Surrogate-model predictions for real and hypothetical materials

| compound | symmetry | theory | remark | result |
|---|---|---|---|---|
| ordered Ba1.5Sr1.5CoGePd | P6/m | ML-r²SCAN | - | imaginary part of the interband dielectric function at 1.5 eV 15.4 |
| Sc4Se2AgSb | R-3m | ML-r²SCAN | probably metallic, and in good metals electrons carry most of the heat | glass limit of κ_lat 0.704 W/(m K) |